Machine-learning estimates for real and hypothetical materials:

When the Pd<sub>15</sub>PtZn<sub>4</sub>(111) surface in P4/mmm, no. 123 is calculated with ML-r²SCAN, the γ<sub>surf</sub> is 1.6 J m⁻².